Estimated by a model fitted to DFT

{"formula": "film of MgCu2-type ZrW2 (110) on CsCl-type VTc (100)", "xc": "ML-r²SCAN+rVV10", "work of separation [J/m²]": 5.76}
{"formula": "film of cubic MgAu (110) on cubic ZrO2 (110)", "xc": "ML-r²SCAN+rVV10", "remark": "this method failed a lab check: work of separation", "work of separation [J/m²]": 1.33}
{"formula": "film of cubic TiRu (100) on tetragonal La2O2Te (103)", "xc": "ML-r²SCAN+rVV10", "remark": "this method failed a lab check: work of separation", "work of separation [J/m²]": 1.94}
{"formula": "Fm-3m Fe3Si(100) on Fm-3m GdSb(100)", "xc": "ML-r²SCAN+rVV10", "work of separation [J/m²]": 2.7}
{"formula": "film of cubic V3Si (100) on tetragonal SnO2 (110)", "xc": "ML-r²SCAN+rVV10", "remark": "this method failed a lab check: work of separation", "work of separation [J/m²]": 2.91}
{"formula": "film of orthorhombic Pd2B (101) on rhombohedral ZnTiO3 (0001)", "xc": "ML-r²SCAN+rVV10", "remark": "this method failed a lab check: work of separation", "work of separation [J/m²]": 1.03}
{"formula": "I4/mmm Ca4Sb2O(001) on P4/nmm WO3(001)", "xc": "ML-r²SCAN+rVV10", "work of separation [J/m²]": 0.62}
{"formula": "film of tetragonal NbP (101) on tetragonal Ti3Ge (101)", "xc": "ML-r²SCAN+rVV10", "work of separation [J/m²]": 3.89}
{"formula": "film of cubic YZn (100) on tetragonal Ta4N5 (001)", "xc": "ML-r²SCAN+rVV10", "work of separation [J/m²]": 3.24}
{"formula": "film of cubic RhSi (110) on trigonal SiO2 (01-11)", "xc": "ML-r²SCAN+rVV10", "remark": "this method failed a lab check: work of separation", "work of separation [J/m²]": 1.55}
{"formula": "film of L12 NbRh3 (100) on CsCl-type ErMg (110)", "xc": "ML-r²SCAN+rVV10", "work of separation [J/m²]": 4.15}
{"formula": "film of hexagonal Na3As (10-10) on antifluorite Na2O (111)", "xc": "ML-r²SCAN+rVV10", "work of separation [J/m²]": 0.36}